Estimates for ideal, clean interfaces

We ran ML-estimated r2SCAN+rVV10 on P63/mmc K3As(0001) on P42/ncm AuBr(001) and found that its work of interfacial separation is 0.63 J/m2.